Estimated by a model fitted to DFT

Within ML-predicted r2SCAN+rVV10, Pm3̄m NbIr₃(100) on a P3̄m1 CaCd₂P₂(101̄1) substrate (remark: this method failed a lab check: work of separation) is found to have a work of separation W_sep of 2.81 J/m2.
Within ML-predicted r2SCAN+rVV10, Li(110) on RuB2(210) (ruthenium diboride structure) (remark: this method has passed no lab check, and failed one on pairs that react) is found to have a work of separation W_sep of 2.7 J/m2.
Within ML-predicted r2SCAN+rVV10, Pm3̄n Mo₃Ga(100) on a P6₃/mmc Zr₂InN(101̄0) substrate is found to have a work of separation W_sep of 2.7 J/m2.
Within ML-predicted r2SCAN+rVV10, Pnma LaInO₃(100) on a Pnma CaSnO₃(100) substrate is found to have a work of separation W_sep of 3.1 J/m2.
P4/mmm TiAl(110) on a P4/nmm LaOBr(001) substrate was studied in ML-predicted r2SCAN+rVV10 (remark: this method failed a lab check: work of separation), where its work of separation W_sep equals 0.7 J/m2.
Pnnm PtGe₂(101) on an Im3̄m W(110) substrate was studied in ML-predicted r2SCAN+rVV10, where its work of separation W_sep equals 3.64 J/m2.
Within ML-predicted r2SCAN+rVV10, P6₃/mcm Y₅Ge₃(0001) on a Pnnm PtGe₂(110) substrate is found to have a work of separation W_sep of 2.7 J/m2.
Fddd Ag₂SeO₄(111) on a P6₃/mmc InSe(0001) substrate was studied in ML-predicted r2SCAN+rVV10, where its work of separation W_sep equals 0.42 J/m2.
Fm3̄m HfB₁₂(100) on a Pm3̄m ThTe(110) substrate was studied in ML-predicted r2SCAN+rVV10, where its work of separation W_sep equals 2.9 J/m2.
Within ML-predicted r2SCAN+rVV10, Fm-3m Ac(100) on I-42d CuGaSe2(110) (remark: this method failed a lab check: work of separation) is found to have a work of separation W_sep of 1.77 J/m2.
Cmcm VB(001) on C2/m Ni3Sn4(20-1) was studied in ML-predicted r2SCAN+rVV10, where its work of separation W_sep equals 3.41 J/m2.
I4/mmm Pt₂Si(112) on a Pnma Cr₃C₂(101) substrate was studied in ML-predicted r2SCAN+rVV10, where its work of separation W_sep equals 3.49 J/m2.
Within ML-predicted r2SCAN+rVV10, Pbam Ru5Si3(010) on P63/mmc Ti2AlC(0001) is found to have a work of separation W_sep of 5.07 J/m2.
P6₃/mmc Ta₂GaC(0001) on an Im3̄m Ta(111) substrate was studied in ML-predicted r2SCAN+rVV10, where its work of separation W_sep equals 4.54 J/m2.
Within ML-predicted r2SCAN+rVV10, Im3̄m Ta(110) on a P6₂22 NbGe₂(101̄0) substrate is found to have a work of separation W_sep of 3.72 J/m2.
P63/mmc PtSn(10-11) on I4/m Ti4O5(100) was studied in ML-predicted r2SCAN+rVV10, where its work of separation W_sep equals 2.88 J/m2.
Within ML-predicted r2SCAN+rVV10, P3̄1m CdAs₂O₆(101̄0) on a P2₁2₁2₁ ZnO₂H₂(001) substrate is found to have a work of separation W_sep of 1.45 J/m2.
Pm3̄m SmRh(110) on a P3̄m1 Pr₂O₂Se(0001) substrate was studied in ML-predicted r2SCAN+rVV10 (remark: this method failed a lab check: work of separation), where its work of separation W_sep equals 1.55 J/m2.
Within ML-predicted r2SCAN+rVV10, Pm3̄m ZrRh₃(111) on a Fd3̄m ZrMo₂(111) substrate is found to have a work of separation W_sep of 5.35 J/m2.
Within ML-predicted r2SCAN+rVV10, Im3̄m Mo(100) on a Fm3̄m YN(100) substrate (remark: this method failed a lab check: work of separation) is found to have a work of separation W_sep of 2.33 J/m2.
Within ML-predicted r2SCAN+rVV10, P63/mmc Zr(10-10) on P63/mmc Lu(0001) is found to have a work of separation W_sep of 3.06 J/m2.
Within ML-predicted r2SCAN+rVV10, Cmce BaB2Se6(001) on P-4m2 AlGaAs2(001) [zincblende (100)] is found to have a work of separation W_sep of 0.27 J/m2.
F4̄3m CdS(110) on a R3̄m NaInSe₂(101̄4) substrate was studied in ML-predicted r2SCAN+rVV10, where its work of separation W_sep equals 0.56 J/m2.
Within ML-predicted r2SCAN+rVV10, R3̄m MoB₂(101̄4) on a Pnma YCuS₂(100) substrate (remark: this method failed a lab check: work of separation) is found to have a work of separation W_sep of 1.42 J/m2.
the Sc(0001)–WSi₂(110) interface was studied in ML-predicted r2SCAN+rVV10 (remark: this method has passed no lab check, and failed one on pairs that react), where its work of separation W_sep equals 3.73 J/m2.
Within ML-predicted r2SCAN+rVV10, P4/mmm FePt(101) on a Cmcm ZrSi₂(010) substrate is found to have a work of separation W_sep of 3.97 J/m2.
Within ML-predicted r2SCAN+rVV10, Pnma PtSi(101) on Pm-3m HoRh(110) is found to have a work of separation W_sep of 3.1 J/m2.
Fm3̄m Pt(100) on a Pm3̄m ThRh₃(100) substrate was studied in ML-predicted r2SCAN+rVV10, where its work of separation W_sep equals 4.63 J/m2.
Within ML-predicted r2SCAN+rVV10, P6/mmm SrAg₅(0001) on a P6₃/mmc Ti₃Al(0001) substrate is found to have a work of separation W_sep of 2.82 J/m2.
P63/mmc Ti(0001) on Pm-3m RuAl(110) was studied in ML-predicted r2SCAN+rVV10, where its work of separation W_sep equals 5.09 J/m2.
I4/m Nb₄N₅(100) on an Im3̄m Mo(100) substrate was studied in ML-predicted r2SCAN+rVV10, where its work of separation W_sep equals 3.78 J/m2.
Within ML-predicted r2SCAN+rVV10, F4̄3m ErAuSn(110) on a F4̄3m ScPtSb(110) substrate is found to have a work of separation W_sep of 3.09 J/m2.